Surrogate-model predictions

1. C in Fd-3m, Pt migration by the interstitial mechanism, diamond-cubic, charge +2: surrogate DFT-r2SCAN migration barrier 4.15 eV
2. monoclinic hafnium(IV) oxide in P2$_1$/c, Ba$_{\mathrm{Hf}}$-Si$_{\mathrm{O}}$ associate: ML-DFT-HSE06 pairing energy (Fermi level at the host's own trapped hole's level, > 0 is attractive) 1.92 eV
3. 2H-moly disulfide, As$_{\mathrm{Mo}}$-Sn$_{\mathrm{Mo}}$ associate: estimated DFT-HSE06 (remark: shallow levels aren't counted) (0/-) acceptor level above the valence band 0.11 eV
4. zircon-type ZrSiO$_4$, C interstitial migration, q = 0: ML-estimated DFT-HSE06 migration barrier 1.69 eV
5. wurtzite gallium mononitride, C$_{\mathrm{Ga}}$-Cu$_{\mathrm{i}}$ associate: estimated DFT-HSE06 pairing energy (C$_{\mathrm{Ga}}$ (q = +1) + Cu$_{\mathrm{i}}$ (q = -1) ⇌ (C$_{\mathrm{Ga}}$–Cu$_{\mathrm{i}}$) (q = 0), > 0 is attractive) 2.89 eV
6. theta-aluminum(III) oxide, Br$_{\mathrm{O}}$-Cr$_{\mathrm{i}}$ associate: ML-estimated DFT-HSE06 (remark: shallow levels aren't counted) (2+/+) double donor level above the valence band 4.09 eV
7. SnO in P4/nmm, Ta migration by the interstitial mechanism, tetragonal, charge +2: ML-predicted DFT-r2SCAN migration barrier 1.1 eV
8. rutile titanium(IV) oxide, Mn interstitial migration, q = +3: ML-predicted DFT-r2SCAN migration barrier 1.04 eV